Estimates from a network trained on simulations for materials that may not exist (not simulated directly)

Formula  Symmetry  System  Functional  Migration barrier [eV]
Co6Ir5 intermetallic  P6_3/mmc, hexagonal  Co_i diffusion, path: the easiest  ML-r²SCAN on a learned potential's paths  0.66
FrLiPo  P4/nmm, tetragonal  Fr_i diffusion, path: the easiest  ML-HSE06 on a learned potential's paths  0.13
MoO4Sb  I4_1md, tetragonal  Sb vacancy hopping, ion charge: 2, path: the easiest  ML-r²SCAN+U on a learned potential's paths  2.01
niobium tantalum carbide (NbTaC2)  P4/mmm, tetragonal  C vacancy hopping, path: the easiest  ML-r²SCAN on a learned potential's paths  2.90
calcium magnesium oxide (CaMg4O8)  R-3m, rhombohedral  Ca vacancy hopping, ion charge: 2, path: the easiest  ML-r²SCAN+U on a learned potential's paths  1.62
yttrium germanide (Y3Ge)  Pm-3m, cubic  Y_i diffusion, path: the easiest  ML-r²SCAN on a learned potential's paths  0.24
La2Y5Mg9In2Pd3  P4mm  Y migration by the vacancy mechanism, path: the easiest  ML-r²SCAN on a learned potential's paths  1.07
barium calcium fluoride (BaCa3F8)  Pm-3m, cubic  F vacancy hopping, ion charge: 2, path: the easiest  ML-HSE06 on a learned potential's paths  0.31
O8S8Sr2Zr7  C2, monoclinic  Sr vacancy hopping, ion charge: 2, path: the easiest  ML-HSE06 on a learned potential's paths  1.49
calcium bismuth nitride (Ca3BiN)  Pm-3m, cubic  Ca vacancy hopping, ion charge: 2, path: the easiest  ML-HSE06 on a learned potential's paths  0.89
wurtzite-stannite Cu2GeMnSe4  -  Mn_i diffusion, ion charge: 2, path: the easiest  ML-HSE06 on a learned potential's paths  0.75
C3H3O2N4I  P-1  O migration by the vacancy mechanism, charge: 1, path: the easiest  ML-HSE06 on a learned potential's paths  0.89
LaAlO3  Pnma  La migration by the vacancy mechanism, charge: 3, path: the easiest  ML-r²SCAN on a learned potential's paths  4.38
cadmium magnesium telluride (Cd3MgTe4)  P-43m, cubic  Te_i diffusion, path: the easiest  ML-r²SCAN+rVV10 on a learned potential's paths  0.21
calcium zirconium titanium oxide (Ca2ZrTiO6)  I4mm, tetragonal  Ca_i diffusion, ion charge: 2, path: the easiest  ML-r²SCAN on a learned potential's paths  0.42
W3Ga intermetallic  Pm-3n, cubic  W_i diffusion, path: the easiest  ML-r²SCAN on a learned potential's paths  0.54
Mg4Ti5Zn intermetallic  P4/mmm, tetragonal  Ti_i diffusion, path: the easiest  ML-r²SCAN on a learned potential's paths  0.39
CdInSbTe  Pmm2  Sb migration by the vacancy mechanism, charge: 2, path: the easiest  ML-r²SCAN+rVV10 on a learned potential's paths  1.26
iron sulfide (Fe5S8)  C2/m, monoclinic  S vacancy hopping, ion charge: -2, path: the easiest  ML-r²SCAN on a learned potential's paths  0.92
Ni2Bi2SbP3O14  P-1  Ni migration by the interstitial mechanism, charge: 2, path: the easiest  ML-r²SCAN on a learned potential's paths  1.37
O8PoW2  P6_3/mmc, hexagonal  Po vacancy hopping, ion charge: 2, path: the easiest  ML-r²SCAN on a learned potential's paths  2.29
iron boride (Fe2B7)  Pbam, orthorhombic  B vacancy hopping, path: the easiest  ML-r²SCAN on a learned potential's paths  0.85
calcium selenide (CaSe)  Fm-3m, cubic  Se vacancy hopping, ion charge: -2, path: the easiest  ML-r²SCAN+rVV10 on a learned potential's paths  2.00
orthorhombic perovskite O3SrZr  Pnma, orthorhombic  Sr vacancy hopping, ion charge: 2, path: the easiest  ML-HSE06 on a learned potential's paths  3.26